Surrogate-model predictions for known or invented materials (not simulated directly)

We ran ML-r²SCAN on a (133) slab of lithium magnesium niobium oxide (Li₃Mg₂NbO₆) in #70 and found that its IP is 5.78 eV. When aluminum sulfide (Al₇S₁₀) in #155 is calculated with ML-r²SCAN+rVV10, the incompressibility is 31.6 GPa. When Ir₂Rh₂Sb₃Te₃Y₆ in #156 is calculated with ML-r²SCAN, the ωp is 2.56 eV. When MnBi(101̄0) (P6₃/mmc) on a RaF₂(110) (Fm3̄m) substrate is calculated with ML-r²SCAN+rVV10 (remark: this method failed a lab check), the ideal work of separation (W_sep) is 0.32 J/m^2. When a (103) slab of Ba₂Ca₄LaY intermetallic in #123 is calculated with ML-r²SCAN, the vacuum work function is 2.71 eV. When melt-quenched amorphous Y₀.₇₃P₀.₁₄Zr₀.₁₃Ox is calculated with ML-r²SCAN with HSE06's shift (remark: a learned potential made the glass; this method failed a lab check), the predicted Tauc band gap is 5.45 eV. When C₂₀H₁₀O₁₈Bi₂ in #2 is calculated with ML-r²SCAN+rVV10, the incompressibility is 28.8 GPa. We ran ML-r²SCAN on NiAs on BAs(110) and found that its energy per unit interface area is 1.33 J/m^2. We ran an ML model of a dielectric-dependent hybrid + spin-orbit coupling on the β-Al₀.₅In₀.₅GaO₃/β-Ga₂O₃ heterojunction, strained to β-Al₀.₇₅In₀.₂₅GaO₃ (010) (remark: this method failed a lab check) and found that its valence band discontinuity ΔEv (positive if higher in β-Al₀.₅In₀.₅GaO₃) is 0.24 eV. When lanthanum magnesium oxide (La₂MgO₄) in #139 is calculated with ML-r²SCAN, the electronic part of the relative permittivity (εel) is 4.42. We ran ML-r²SCAN+rVV10 on Sb₂Se₅Si in #11 and found that its hole mass is 0.79 mₑ. We ran ML-r²SCAN on a (010) slab of ordered Sr₀.₅Ca₁.₅Ni in #12 and found that its r²SCAN adsorption energy of Cl is -3.08 eV. We ran ML-HSE06 on amorphous Si81Ti19 oxide (remark: a learned potential made the glass) and found that its predicted energy gap including band tails is 5.16 eV. We ran ML-r²SCAN on Ti₃Ga on a Si(100) substrate, with segregated Ag and found that its energy per unit interface area is 0.34 J/m^2. We ran ML-r²SCAN+rVV10 on amorphous B45C38H17 at 1.688 g/cm³ (remark: a learned potential made the glass) and found that its Young modulus is 138 GPa. When YBi2BaO8 in Cmmm is calculated with ML-r²SCAN, the ΔEf is -1.85 eV atom⁻¹.